# Machine-learning estimates (not simulated directly)

formula & functional & remark & electron barrier from the first layer into the second [eV] \\
\hline
Ba0.5Pb0.5Ti0.5Ge0.5O3/BiLuO3 on Ba0.5Sr0.5HfO3(001) & an ML model of a dielectric-dependent hybrid with spin–orbit coupling & this method failed a lab check & 0.74 \\
BiGaO$_3$/SrSnO$_3$ interface, coherently strained to (001)-oriented SrZr$_{0.75}$Ti$_{0.25}$O$_3$ & an ML model of a dielectric-dependent hybrid with spin–orbit coupling & this method failed a lab check & -0.16 \\
LaGaO$_3$/AgNbO$_3$ interface, coherently strained to (001)-oriented PbGeO$_3$ & an ML model of a dielectric-dependent hybrid with spin–orbit coupling & this method failed a lab check & -2.67 \\
PbSnO3/PbHf0.5Sn0.5O3 on SrTiO3(001) & an ML model of a dielectric-dependent hybrid with spin–orbit coupling & this method failed a lab check & 0.15 \\
CaHf$_{0.5}$Zr$_{0.5}$O$_3$/Pb$_{0.5}$Ba$_{0.5}$ZrO$_3$ interface, coherently strained to (001)-oriented SrSnO$_3$ & an ML model of a dielectric-dependent hybrid with spin–orbit coupling & this method failed a lab check & -1.26 \\
β-Ga$_{0.75}$Al$_{1.25}$O$_3$/β-Ga$_{1.5}$Al$_{0.5}$O$_3$ interface, coherently strained to ($\bar{2}$01)-oriented β-Ga$_2$O$_3$ & an ML model of a dielectric-dependent hybrid with spin–orbit coupling & this method failed a lab check & -0.70 \\
YInO$_3$/BaSnO$_3$ interface, coherently strained to (001)-oriented SrTiO$_3$ & an ML model of a dielectric-dependent hybrid with spin–orbit coupling & this method failed a lab check & -2.07 \\
β-Al0.75Ga1.25O3/β-AlIn0.5Ga0.5O3 on β-Al0.75In0.25GaO3(010) & an ML model of a dielectric-dependent hybrid with spin–orbit coupling & this method failed a lab check & -0.75 \\
β-Ga$_{0.75}$Al$_{1.25}$O$_3$/β-Al$_{1.25}$In$_{0.25}$Ga$_{0.5}$O$_3$ interface, coherently strained to ($\bar{2}$01)-oriented β-AlGaO$_3$ & an ML model of a dielectric-dependent hybrid with spin–orbit coupling & this method failed a lab check & -0.33 \\
SrGeO$_3$/BaGe$_{0.25}$Zr$_{0.75}$O$_3$ interface, coherently strained to (001)-oriented SrTiO$_3$ & an ML model of a dielectric-dependent hybrid with spin–orbit coupling & this method failed a lab check & 2.96 \\
NaSb$_{0.25}$Ta$_{0.75}$O$_3$/AgTaO$_3$ interface, coherently strained to (001)-oriented SrTiO$_3$ & an ML model of a dielectric-dependent hybrid with spin–orbit coupling & this method failed a lab check & -0.42 \\
Pb$_{0.5}$Sr$_{0.5}$TiO$_3$/KNb$_{0.5}$Ta$_{0.5}$O$_3$ interface, coherently strained to (001)-oriented KNbO$_3$ & an ML model of a dielectric-dependent hybrid with spin–orbit coupling & this method failed a lab check & -0.31 \\
β-AlGaO$_3$/β-Ga$_{1.25}$Al$_{0.75}$O$_3$ interface, coherently strained to ($\bar{2}$01)-oriented β-Al$_{0.5}$In$_{0.5}$GaO$_3$ & an ML model of a dielectric-dependent hybrid with spin–orbit coupling & this method failed a lab check & -0.23 \\
β-Ga$_2$O$_3$/β-Ga$_{0.5}$Al$_{1.5}$O$_3$ interface, coherently strained to (001)-oriented β-AlGaO$_3$ & an ML model of a dielectric-dependent hybrid with spin–orbit coupling & this method failed a lab check & 1.40 \\
NaTaO$_3$/LaScO$_3$ interface, coherently strained to (001)-oriented BaSnO$_3$ & an ML model of a dielectric-dependent hybrid with spin–orbit coupling & this method failed a lab check & 2.16 \\
Sr$_{0.5}$Ba$_{0.5}$HfO$_3$/LaScO$_3$ interface, coherently strained to (001)-oriented Ca$_{0.5}$Pb$_{0.5}$HfO$_3$ & an ML model of a dielectric-dependent hybrid with spin–orbit coupling & this method failed a lab check & 0.68 \\